A fitted model's guesses for possibly hypothetical materials:

ML-r2SCAN run on Li4CoFeTe4 (space group Pm) finished: bulk modulus = 25 GPa
ML-r²SCAN+rVV10 run on Er6CoH5F5 (space group P-1) finished: bulk modulus = 80 GPa